All values below are estimates from a machine-learned model of what the named method would give, not calculations or measurements. Some random noise has been added.

In this work, the association energy for neutral defects (> 0 is attractive) for Ba on Cu's site next to interstitial vanadium in Cu2O (Pn-3m) at the ML-HSE06 hybrid DFT level is 1.6 eV.
Our ML-r2SCAN meta-GGA estimate of the work of separation (relaxed, with the impurity staying on whichever surface gives the lower energy) for the NiAl(110)/anti-CdI2-structured Ta2C(01-11) stack with 2/3 ML of N between the layers (remark: not checked against measurements) is 1.58 J m-2.
If you need the E_bind (positive means attraction) for neutral defects for the vacancy–La complex (V(Ga)–La(Ga)) in beta-Ga₂O₃, ML-HSE06 hybrid DFT gives 2.00 eV.
The relaxed work of adhesion obtained with ML-r²SCAN+rVV10 for rock salt-structured TiN(001) covered first with an amount of Cl equivalent to 0.42 ML and then with Au(111) (remark: this method has passed no lab check, and failed one on pairs that react) is 0.26 J m-2.
The film-substrate work of separation (including relaxation, with the impurity remaining on the surface where it is more stable) for olivine-structured BeAl2O4(101) covered first with H at 11.5 atoms per nm² and then with TiAl(101) (remark: this method failed a lab check: a work of adhesion's change between two substrates), according to ML-r²SCAN+rVV10, is about 0.97 J m-2.
For reference, the ML-HSE06 hybrid DFT pairing energy for neutral pair from neutral constituents (positive if bound) for the sulfur vacancy next to nickel in an interstitial position in molybdenite (MoS2) (#194) is 1.24 eV.
For the relaxed adhesion energy (work per area to split the interface, minimized over which surface keeps the impurity) of HfO2(-111) (baddeleyite type) covered first with an amount of F equivalent to 1/3 ML and then with Ta(110) (remark: this method failed a lab check: a work of adhesion's change between two substrates), ML-r²SCAN+rVV10 yields 1.70 J m-2.
According to ML-HSE06 hybrid DFT, the binding energy of the added interstitial for the InV complex in diamond-cubic Ge after capturing the Cu interstitial (remark: all defects neutral) equals about 2.6 eV.
ML-HSE06 hybrid DFT puts the binding energy of the complex for neutral pair from neutral constituents (> 0 is attractive) for a complex of hydrogen on the oxygen site and phosphorus on the oxygen site in alpha-quartz silica (P3221) at 1.22 eV.
Turning to a layer of Mg(0001) on a substrate of FeB-structured TiB(210) with 1.0e15 atoms/cm² of Zr sandwiched between them (remark: this method has passed no lab check, and failed one on pairs that react), the ML-r²SCAN+rVV10 work of separation (relaxed, with the impurity staying on whichever surface gives the lower energy) amounts to 1.9 J m-2.
At the ML-r²SCAN+rVV10 level, the interfacial work of separation (both surfaces relaxed, impurity retained by the one that binds it more strongly) for the Au(111)/Mo-terminated A15-structured Mo3Si(001) interface after the addition of Cl at 1/2 monolayer coverage (remark: this method has passed no lab check, and failed one on pairs that react) is 0.5 J m-2.
Using ML-HSE06 hybrid DFT, we find that the binding energy of the complex for neutral pair from neutral constituents (positive = bound) for the Bi-N pair (Bi_Si–N_Si) in zinc-blende Si₀.₅Ge₀.₅ (an ordered alloy) is about 0.53 eV.
The ML-HSE06 hybrid DFT binding energy (positive if they attract) (between neutral defects) for a nearest-neighbor W_Si–Agᵢ pair in sinoite (disilicon dinitride oxide) is 4.2 eV.
We consider a defect pair of Re incorporated on the Ga sublattice and an Ag interstitial defect in wurtzite gallium(III) nitride, for which the ML-HSE06 hybrid DFT association energy (neutral defects, energy cost of separating the pair) is 0.7 eV.
For the binding energy (positive if they attract) (between neutral defects) of the Ru_i–Co_i pair in tungstenite (WS2) (P63/mmc), ML-HSE06 hybrid DFT yields 1.33 eV.
In this work, the dopant segregation energy for the La5Si3/Ge(111) heterointerface hosting one N atom in an interstitial position (remark: an idealized interface) at the ML-r2SCAN meta-GGA level is about -3.12 eV.
Note on TiN(001) deposited over a sheet density of 1.2e15 Cl atoms per cm² on CrB-structured VB(101) (remark: not checked against measurements): work of separation after relaxation with ML-r2SCAN meta-GGA is about 0.65 J m-2.
